ML estimates for materials that may not exist (not calculations)

ML-r2SCAN+rVV10 predicts that non-crystalline Sn–Ga–Zn–O (22.2 at.% Sn, 12.2 at.% Ga, 1.4 at.% Zn and 64.2 at.% O) (remark: a learned potential made the glass) has a per-atom formation energy of -1.81 eV per atom.
ML-r2SCAN+rVV10 gives amorphous Ti59Zr26Co15 oxide (remark: a learned potential made the glass) a mass density ρ_m of 4.59 g/cc.
ML-r2SCAN+rVV10 with HSE06 band edges predicts that 1L-GeS contacted by Sn(101) (remark: this method failed a lab check) has a Φ_Bn of 1.02 eV.
ML-r2SCAN+rVV10 predicts that hexagonal AgNbS2 (#187) has an enthalpy of formation of -0.94 eV per atom.
ML-r2SCAN+rVV10 predicts that amorphous Ta32Se51Te17 (remark: a learned potential made the glass) has a per-atom formation energy of -0.66 eV per atom.
ML-DFT-r2SCAN gives Sn2IrO6 (Pmma) a predicted band gap of 0.04 eV.
ML-r2SCAN+rVV10 with HSE06 band edges gives a Fm-3m Pd(111)/F-43m SiC(100) stack (remark: this method failed a lab check) a Φ_Bn of 0.69 eV.
ML-DFT-r2SCAN gives the Sc2Sb/SiGe(100) interface an interface energy of 0.01 J/m^2.
ML-DFT-r2SCAN predicts that a-FeTaScP (atomic ratio Fe:Ta:Sc:P = 78:8:5:9) (remark: a learned potential made the glass; the modulus is about 15% above a fully relaxed glass's) has an E-modulus of 138 GPa.
an ML model of a dielectric-dependent hybrid with spin–orbit coupling gives β-Al0.75In0.5Ga0.75O3/β-Al1.25In0.25Ga0.5O3 on β-Ga2O3(010) (remark: this method failed a lab check) a valence band step from β-Al1.25In0.25Ga0.5O3 to β-Al0.75In0.5Ga0.75O3 of 0.18 eV.
ML-DFT-r2SCAN predicts that orthorhombic C2GeNd3O (001) (#63) has a surface formation energy of 1.00 J/m^2.
ML-DFT-r2SCAN predicts that rhombohedral O6SnTl2Zn (#146) has a direction-averaged coefficient of linear thermal expansion (CLTE) at room temperature of 8.9 10⁻⁶/K.